Surrogate-model predictions

crystal; system; theory; result
monoclinic HfO2; nearest-neighbour pair of the Li-on-Hf substitution and the C_i defect; estimated HSE06; pair binding energy (Li_Hf(-3) + C_i(0) → Li_Hf–C_i(-3)) 1.34 eV
zinc-blende InP; As-on-In substitution paired with Cd occupying one In site at nearest-neighbour distance; ML-estimated HSE06; binding energy, neutral complex from neutral partners 1.28 eV
wurtzite AlN; Sb on Al's site next to Te on N's site; ML-predicted HSE06; defect-pair binding energy for Sb_Al(0) + Te_N(+1) → Sb_Al–Te_N(+1) 0.73 eV
bixbyite Sc2O3; O interstitial beside a Cu_i interstitial; estimated HSE06; Fermi-level-dependent binding energy at the conduction band's bottom -0.04 eV